These calculated values have been blurred a little, so none is exact.

Our approximate HSE06 hybrid DFT estimate of the highest saddle-point energy for solute jumps for N migration by the vacancy mechanism in La2O3 (P-3m1, hexagonal, on O's site, paired with a vacancy of O, charge +1) is about 0.84 eV.
System: diffusion of the La(Y)-Vac(Y) complex in yttrium oxyfluoride (R-3m, rhombohedral, 3- charge state); functional: approximate r2SCAN meta-GGA; highest saddle-point energy for solute jumps: about 3.47 eV.
Using approximate HSE06 hybrid DFT, we find that the highest saddle-point energy for solute jumps for diffusion of the F(O)-Vac(O) complex in germanium dioxide (P3121, α-quartz, 1+ charge state) is about 2.25 eV.
[approximate HSE06 hybrid DFT] The highest saddle-point energy for solute jumps for diffusion of the Ti(In)-Vac(In) complex in indium oxide (Ia-3, bixbyite, 2- charge state) (remark: The lowest form's or the saddle's largest moves, in the smaller cell and then in HSE06, add up to over 0.8 Å, so HSE06's value is less sure) is about 3.1 eV.
Checked the approximate HSE06 hybrid DFT highest saddle-point energy for solute jumps for diffusion of the Zr(Hf)-Vac(Hf) complex in hafnium oxide (P21/c, monoclinic, 4- charge state) and got about 1.5 eV.
With approximate r2SCAN meta-GGA, the highest saddle-point energy for solute jumps for B migration by the vacancy mechanism in TaC (Fm-3m, rock-salt, on C's site, paired with a vacancy of C) is 4.3 eV.
What does approximate HSE06 hybrid DFT give for the highest saddle-point energy for solute jumps of diffusion of the Cu(Zn)-Vac(Zn) complex in zinc telluride (3- charge state) (remark: The guest and the vacancy have formal charges of one sign, so they may repel, and be kept together only by the definition)? about 1.13 eV.
Going by approximate HSE06 hybrid DFT, the highest saddle-point energy for solute jumps for diffusion of the P(As)-Vac(As) complex in gallium arsenide (1+ charge state) should be 2.18 eV.
What does approximate r2SCAN meta-GGA give for the highest saddle-point energy for solute jumps of Re migration by the vacancy mechanism in ZrN (Fm-3m, rock-salt, on Zr's site, paired with a vacancy of Zr) (remark: The lowest form has the vacancy as far from the guest as the definition allows, so they may repel, and be kept together only by the definition)? about 3.2 eV.
System: N migration by the vacancy mechanism in HfO2 (Pca21, polar orthorhombic, on O's site, paired with a vacancy of O, charge +1); functional: approximate r2SCAN meta-GGA; highest saddle-point energy for solute jumps: 0.9 eV.
For the highest saddle-point energy for solute jumps of diffusion of the Nb(W)-Vac(W) complex in tungsten, approximate r2SCAN meta-GGA yields about 1.71 eV.
The short answer is that the approximate r2SCAN meta-GGA highest saddle-point energy for solute jumps for diffusion of the Y(Al)-Vac(Al) complex in aluminum nitride (3- charge state) is about 0.54 eV.
[approximate HSE06 hybrid DFT] The highest saddle-point energy for solute jumps for diffusion of the C(O)-Vac(O) complex in yttrium oxide (Ia-3, bixbyite, neutral charge state) is about 2.0 eV.
The value we adopt for the approximate HSE06 hybrid DFT highest saddle-point energy for solute jumps of Cl migration by the vacancy mechanism in HfSiO4 (I41/amd, zircon-type, on O's site, paired with a vacancy of O, charge +3) is 3.3 eV.
According to approximate r2SCAN meta-GGA, the highest saddle-point energy for solute jumps for diffusion of the Fe(Al)-Vac(Al) complex in aluminum nitride (3- charge state, unpaired electrons: 5) equals 1.46 eV.
Q: What is the approximate HSE06 hybrid DFT highest saddle-point energy for solute jumps for diffusion of the Sn(Ga)-Vac(Ga) complex in gallium phosphide (2- charge state)? A: about 1.41 eV.
At the approximate r2SCAN meta-GGA level, the highest saddle-point energy for solute jumps for Al migration by the vacancy mechanism in BN (F-43m, zinc-blende, on B's site, paired with a vacancy of B, charge -3) is about 0.27 eV.
What does approximate r2SCAN meta-GGA give for the highest saddle-point energy for solute jumps of diffusion of the Al(Ni)-Vac(Ni) complex in nickel? about 0.41 eV.
